{"formula": "junction between SrHfO3 and NaSbO3, coherently strained to (001)-oriented LaAlO3", "xc": "an ML model of a dielectric-dependent hybrid + spin-orbit coupling", "remark": "this method failed a lab check", "conduction band step from SrHfO3 to NaSbO3 [eV]": -2.98}
{"formula": "junction between β-Al0.5In0.25Ga1.25O3 and β-Al1.5Ga0.5O3, coherently strained to (010)-oriented β-In0.25Ga1.75O3", "xc": "an ML model of a dielectric-dependent hybrid + spin-orbit coupling", "remark": "this method failed a lab check", "conduction band step from β-Al0.5In0.25Ga1.25O3 to β-Al1.5Ga0.5O3 [eV]": 1.14}
{"formula": "β-In0.25Ga1.75O3/β-AlIn0.25Ga0.75O3 on β-Al1.5Ga0.5O3(001)", "xc": "an ML model of a dielectric-dependent hybrid + spin-orbit coupling", "remark": "this method failed a lab check", "conduction band step from β-In0.25Ga1.75O3 to β-AlIn0.25Ga0.75O3 [eV]": 0.78}
{"formula": "NaTaO3/KNb0.5Sb0.5O3 on GdScO3(001)", "xc": "an ML model of a dielectric-dependent hybrid + spin-orbit coupling", "remark": "this method failed a lab check", "conduction band step from NaTaO3 to KNb0.5Sb0.5O3 [eV]": 0.17}
{"formula": "junction between K0.5Na0.5NbO3 and BiLuO3, coherently strained to (001)-oriented BaZr0.75Sn0.25O3", "xc": "an ML model of a dielectric-dependent hybrid + spin-orbit coupling", "remark": "this method failed a lab check", "conduction band step from K0.5Na0.5NbO3 to BiLuO3 [eV]": 1.46}
{"formula": "junction between β-AlGaO3 and β-Al0.5In0.5GaO3, coherently strained to (−201)-oriented β-Ga2O3", "xc": "an ML model of a dielectric-dependent hybrid + spin-orbit coupling", "remark": "this method failed a lab check", "conduction band step from β-AlGaO3 to β-Al0.5In0.5GaO3 [eV]": -0.74}
{"formula": "β-Al1.25Ga0.75O3/β-Al0.25In0.5Ga1.25O3 on β-AlIn0.25Ga0.75O3(010)", "xc": "an ML model of a dielectric-dependent hybrid + spin-orbit coupling", "remark": "this method failed a lab check", "conduction band step from β-Al1.25Ga0.75O3 to β-Al0.25In0.5Ga1.25O3 [eV]": -1.64}
{"formula": "junction between LaScO3 and BaSn0.25Ti0.75O3, coherently strained to (001)-oriented LaYO3", "xc": "an ML model of a dielectric-dependent hybrid + spin-orbit coupling", "remark": "this method failed a lab check", "conduction band step from LaScO3 to BaSn0.25Ti0.75O3 [eV]": -2.66}
{"formula": "SrHf0.75Ti0.25O3/SrZr0.25Ti0.75O3 on Ba0.5Sr0.5Hf0.5Sn0.5O3(001)", "xc": "an ML model of a dielectric-dependent hybrid + spin-orbit coupling", "remark": "this method failed a lab check", "conduction band step from SrHf0.75Ti0.25O3 to SrZr0.25Ti0.75O3 [eV]": -0.87}
{"formula": "junction between β-Ga2O3 and β-Al1.5Ga0.5O3, coherently strained to (001)-oriented β-In0.25Ga1.75O3", "xc": "an ML model of a dielectric-dependent hybrid + spin-orbit coupling", "remark": "this method failed a lab check", "conduction band step from β-Ga2O3 to β-Al1.5Ga0.5O3 [eV]": 1.21}
{"formula": "junction between BaSnO3 and AgTaO3, coherently strained to (001)-oriented SrHfO3", "xc": "an ML model of a dielectric-dependent hybrid + spin-orbit coupling", "remark": "this method failed a lab check", "conduction band step from BaSnO3 to AgTaO3 [eV]": 0.91}
{"formula": "junction between β-Al0.25In0.25Ga1.5O3 and β-Al1.25Ga0.75O3, coherently strained to (−201)-oriented β-AlIn0.25Ga0.75O3", "xc": "an ML model of a dielectric-dependent hybrid + spin-orbit coupling", "remark": "this method failed a lab check", "conduction band step from β-Al0.25In0.25Ga1.5O3 to β-Al1.25Ga0.75O3 [eV]": 0.92}
{"formula": "junction between β-Al1.5Ga0.5O3 and β-AlIn0.25Ga0.75O3, coherently strained to (010)-oriented β-Al0.25In0.25Ga1.5O3", "xc": "an ML model of a dielectric-dependent hybrid + spin-orbit coupling", "remark": "this method failed a lab check", "conduction band step from β-Al1.5Ga0.5O3 to β-AlIn0.25Ga0.75O3 [eV]": -0.82}
{"formula": "junction between β-Al0.25In0.25Ga1.5O3 and β-Al1.5In0.5O3, coherently strained to (010)-oriented β-Al0.75In0.25GaO3", "xc": "an ML model of a dielectric-dependent hybrid + spin-orbit coupling", "remark": "this method failed a lab check", "conduction band step from β-Al0.25In0.25Ga1.5O3 to β-Al1.5In0.5O3 [eV]": 0.82}
{"formula": "NaTa0.25Sb0.75O3/Ba0.5Ca0.5HfO3 on KTa0.5Nb0.5O3(001)", "xc": "an ML model of a dielectric-dependent hybrid + spin-orbit coupling", "remark": "this method failed a lab check", "conduction band step from NaTa0.25Sb0.75O3 to Ba0.5Ca0.5HfO3 [eV]": 2.45}
{"formula": "junction between BaSnO3 and LaScO3, coherently strained to (001)-oriented LaLu0.75Y0.25O3", "xc": "an ML model of a dielectric-dependent hybrid + spin-orbit coupling", "remark": "this method failed a lab check", "conduction band step from BaSnO3 to LaScO3 [eV]": 3.53}